Machine-learning estimates, not calculations

R32 Ni3Se2(10-11) on Im-3m Ta(100) | ML-r2SCAN+rVV10 | work of separation: 3.4 J/m²
P6/mmm LaZn5(10-10) on Fm-3m BaO(100) | ML-r2SCAN+rVV10 (remark: this method failed a lab check: work of separation) | work of separation: 0.9 J/m²
Hf₃AlN (021) on a NiGe (001) substrate | ML-r2SCAN+rVV10 | work of separation: 3.8 J/m²
NbAs (101) on a MgBe₂N₂ (0001) substrate | ML-r2SCAN+rVV10 (remark: this method failed a lab check: work of separation) | work of separation: 0.5 J/m²
CoAl (100) on a TiB₂ (101̄2) substrate | ML-r2SCAN+rVV10 | work of separation: 5.8 J/m²
Sc₃InN (111) on a MgO₂H₂ (0001) substrate | ML-r2SCAN+rVV10 (remark: this method failed a lab check: work of separation) | work of separation: 0.5 J/m²
Fm-3m Cu(110) on P63/mmc Ti3Al(0001) | ML-r2SCAN+rVV10 | work of separation: 3.8 J/m²
In (001) on a WB (001) substrate | ML-r2SCAN+rVV10 | work of separation: 1.9 J/m²